Surrogate-model predictions

## Ti5Al2C3(0001) [R-3m]/Pd3S(111) [Cmcm] stack
surrogate r2SCAN+rVV10 results
W_sep: 4.5 J m⁻²

## La-terminated La2SiO5(010) (X1 oxyorthosilicate structure) with an Al3Sc(111) overlayer
surrogate r2SCAN+rVV10 results
remark: this method failed a lab check: a work of adhesion's change between two substrates
W_sep: 1.4 J m⁻²

## GaAs(110) [F-43m]/Bi2Al4O9(010) [Pbam] stack
surrogate r2SCAN+rVV10 results
W_sep: 0.5 J m⁻²

## I4/mmm ZrAl3(001) on Fm-3m Pt(111)
surrogate r2SCAN+rVV10 results
W_sep: 5.1 J m⁻²